ML-hybrid DFT (HSE06) predicts that MgSb₄O₁₂ (P1) has a high-frequency dielectric constant ε_∞ of 3.87. ML-r2SCAN and r2SCAN+rVV10 predicts that Sn₂Te₅ (C2/m) has a high-frequency dielectric constant ε_∞ of 21.4. ML-hybrid DFT (HSE06) predicts that CaCrO4 (Amm2) has a high-frequency dielectric constant ε_∞ of 3.25. ML-r2SCAN and HSE06 gives Al₂VO₄(PO₄) (C2) a high-frequency dielectric constant ε_∞ of 2.37. ML-HSE06, on the structure from r2SCAN predicts that h-YInO₃ has a high-frequency dielectric constant ε_∞ of 3.85. ML-HSE06, on the structure from r2SCAN+U predicts that Mg₂NiCO₅ (P2₁3) has a high-frequency dielectric constant ε_∞ of 2.98. ML-DFT (r2SCAN) predicts that K₃TlAsP (R3̄) has a r2SCAN high-frequency relative permittivity of 6.38. ML-hybrid DFT (HSE06) gives Mg₃Zn₁₄Fe₇As₆O₄₁ (P2₁/c) a high-frequency dielectric constant ε_∞ of 3.72. ML-r2SCANh predicts that LiAlSi₂As₄ (I4̄) has a high-frequency dielectric constant ε_∞ of 8.9. ML-HSE06, on the structure from r2SCAN+rVV10 gives C₄O₂SCl₄ (C2/c) an optical dielectric constant ε_∞ calculated with HSE06 of 3.00. ML-hybrid DFT (HSE06) predicts that LiCaGaAsS (R-3m) has a high-frequency dielectric constant ε_∞ of 7.34. ML-hybrid DFT (HSE06) gives Lu2Mg2Ni2O7 (Pmc21) a high-frequency dielectric constant ε_∞ of 3.94. ML-DFT (r2SCAN) gives YInAs₂ (P3m1) a r2SCAN high-frequency relative permittivity of 12.1. ML-DFT (r2SCAN) gives Nb₂Bi₃Sb₃O₁₄ (F4̄3m) a r2SCAN high-frequency relative permittivity of 6.09. ML-hybrid DFT (HSE06) predicts that TlCdBr₃ (Pnma) has a high-frequency dielectric constant ε_∞ of 4.46. ML-hybrid DFT (HSE06) gives Li3V(PO4)2 (P-1) a high-frequency dielectric constant ε_∞ of 2.80.